formula & space group & method & optical absorption edge at 10 μm⁻¹ (direct transitions only) [eV] \\
\hline
NaAg2InCl6 & R3, No. 146 & ML-r2SCAN+rVV10 shifted to the HSE06 gap & 4.8 \\